Estimates from a network trained on simulations:

[ML-r²SCAN with HSE06 band edges] interface between NiB and AlGaN2(10-10) (remark: this method failed a lab check): ΦBn = 1.73 eV
[ML-r²SCAN with HSE06 band edges] interface between RuO2 and AlN(10-10) (remark: this method failed a lab check): ΦBn = 3.65 eV
[ML-r²SCAN with HSE06 band edges] interface between NiB and N-terminated diamond(100) (remark: this method failed a lab check): ΦBn = 3.29 eV
[ML-r²SCAN with HSE06 band edges] interface between Rh2Si and ZnO(0001) (remark: this method failed a lab check): ΦBn = -0.45 eV
[ML-r²SCAN with HSE06 band edges] YNi on Si(111), with segregated Ag (remark: this method failed a lab check): ΦBn = 0.38 eV
[ML-r²SCAN with HSE06 band edges] interface between NbRh3 and Si(100) (remark: this method failed a lab check): ΦBn = 0.60 eV
[ML-r²SCAN with HSE06 band edges] interface between LaGa2 and Si(110), with Ag segregation (remark: this method failed a lab check): ΦBn = 0.46 eV
[ML-r²SCAN with HSE06 band edges] interface between ScNiGa2 and Si(110), with C segregation (remark: this method failed a lab check): ΦBn = 0.36 eV
[ML-r²SCAN with HSE06 band edges] interface between Mn3GaC and Si(100) (remark: this method failed a lab check): ΦBn = 0.45 eV
[ML-r²SCAN with HSE06 band edges] TiTe on c-BN(110) (remark: this method failed a lab check): ΦBn = 2.82 eV
[ML-r²SCAN with HSE06 band edges] TiNi3 on GaAs(001) (remark: this method failed a lab check): ΦBn = 0.62 eV
[ML-r²SCAN with HSE06 band edges] interface between Pt5Ga3 and Si(110), with B segregation (remark: this method failed a lab check): ΦBn = 0.83 eV
[ML-r²SCAN with HSE06 band edges] interface between PtIn2 and InAlAs2(001) (remark: this method failed a lab check): ΦBn = 0.67 eV
[ML-r²SCAN with HSE06 band edges] LaRu2 on 6H-SiC(0001) (remark: this method failed a lab check): ΦBn = 0.92 eV
[ML-r²SCAN with HSE06 band edges] interface between NbB and 4H-SiC(000-1) (remark: this method failed a lab check): ΦBn = 1.56 eV
[ML-r²SCAN with HSE06 band edges] SrGe on 4H-SiC(0001) (remark: this method failed a lab check): ΦBn = 0.73 eV
[ML-r²SCAN with HSE06 band edges] interface between PtTe2 and Ge(111) (remark: this method failed a lab check): ΦBn = 0.58 eV
[ML-r²SCAN with HSE06 band edges] Pt3Pb on α-Ga2O3(0001) (remark: this method failed a lab check): ΦBn = 1.71 eV
[ML-r²SCAN with HSE06 band edges] Sc5Si3 on Si(001), with segregated Ti (remark: this method failed a lab check): ΦBn = 0.18 eV
[ML-r²SCAN with HSE06 band edges] PtZn on Si(001), with segregated Te (remark: this method failed a lab check): ΦBn = 0.41 eV
[ML-r²SCAN with HSE06 band edges] interface between CoSn2 and β-Ga2O3(010) (remark: this method failed a lab check): ΦBn = 0.82 eV
[ML-r²SCAN with HSE06 band edges] LaRh3 on InGaP2(110) (remark: this method failed a lab check): ΦBn = 0.86 eV
[ML-r²SCAN with HSE06 band edges] interface between ScZn and GaAs(100) (remark: this method failed a lab check): ΦBn = 0.33 eV
[ML-r²SCAN with HSE06 band edges] Hf5Si3 on Si(001), with segregated In (remark: this method failed a lab check): ΦBn = 0.35 eV